rhombohedral Ti2MgY8O17 in R-3 / ML-r²SCAN / ε∞ (r2SCAN): 4.15
tetragonal Nd4Li5Ge4O16F in I-4 / ML-r²SCAN / ε∞ (r2SCAN): 3.34
tetragonal AlMg2CuS4 in I-42m / ML-HSE06 / electronic part of the relative permittivity (εel): 4.47
monoclinic CoV4MnSe4S4 in C2/m / ML-r2SCAN and r2SCAN+rVV10 / electronic part of the relative permittivity (εel): 16.1
monoclinic Mo3Li2S10 in C2/c / ML-r2SCANh / electronic part of the relative permittivity (εel): 5.98
monoclinic Na2OsO7 in P21 / ML-r²SCAN / ε∞ (r2SCAN): 3.15
hexagonal NbNaSe2 in P63/mmc / ML-r²SCAN / ε∞ (r2SCAN): 11.9
monoclinic CdY2Te4 in C2/m / ML-HSE06 / electronic part of the relative permittivity (εel): 8.3
CuGa2AsTe2 in I-4m2 / ML-HSE06 / electronic part of the relative permittivity (εel): 10.4
triclinic Mg3Nd6O2N2Se6F2 in P-1 / ML-HSE06 / electronic part of the relative permittivity (εel): 5.70
LiInGeO4 in Pnma / ML-r²SCAN / electronic part of the relative permittivity (εel): 3.37
triclinic ZnHgSeS in P1 / ML-r2SCAN and r2SCAN+rVV10 / electronic part of the relative permittivity (εel): 7.81
HfGe3S8 in P-1 / ML-r²SCAN / electronic part of the relative permittivity (εel): 5.81
Si2Te2SeS in C2 / ML-HSE06 / electronic part of the relative permittivity (εel): 6.12
orthorhombic RbClO2 in Cmcm / ML-r2SCAN0 / electronic part of the relative permittivity (εel): 2.27
orthorhombic Cr2YCaO6 in Pmn21 / ML-HSE06 / electronic part of the relative permittivity (εel): 6.09
monoclinic ordered Mg0.8Zn0.2S in P21 / ML-r2SCAN and r2SCAN+rVV10 / electronic part of the relative permittivity (εel): 4.05
monoclinic Cr3Sb5O16 in Pm / ML-HSE06, on the structure from r2SCAN+U / electronic part of the relative permittivity (εel): 4.46
triclinic Cr2Ca3Si3O12 in P-1 / ML-r2SCAN+U and PBEsol+U / electronic part of the relative permittivity (εel): 3.71
α-PrB3O6 / ML-HSE06 / electronic part of the relative permittivity (εel): 3.01
orthorhombic Mo5Ni4Sr5Ba6O30 in Fmm2 / ML-r²SCAN / ε∞ (r2SCAN): 4.98
monoclinic Co3(AsO4)2·8H2O in C2/m / ML-HSE06 / electronic part of the relative permittivity (εel): 2.70
monoclinic Mo6Bi5Ag3Ba3O30 in Pm / ML-r2SCANh / electronic part of the relative permittivity (εel): 4.26
MgPdWO6 in P312 / ML-r²SCAN / ε∞ (r2SCAN): 6.17
tetragonal Hg3CdZn3BeSe8 in I-42d / ML-r²SCAN / ε∞ (r2SCAN): 7.92
tetragonal NbRaNiO6 in P42nm / ML-r2SCAN+U and HSE06 / electronic part of the relative permittivity (εel): 5.87
monoclinic PdY2TeO8 in P2/c / ML-r²SCAN / ε∞ (r2SCAN): 5.21
monoclinic PdCs6Ge2S8 in Pm / ML-HSE06 / electronic part of the relative permittivity (εel): 3.65
monoclinic Mg2TiCN4 in Pm / ML-r²SCAN / electronic part of the relative permittivity (εel): 5.87
BaZnMo2O7 in Ama2 / ML-r²SCAN / electronic part of the relative permittivity (εel): 5.41
monoclinic InRbAs in C2/m / ML-r2SCAN and r2SCAN+rVV10 / electronic part of the relative permittivity (εel): 8.6
orthorhombic CoPuTeBr3 in Cmcm / ML-PBEsol+U / electronic part of the relative permittivity (εel): 7.01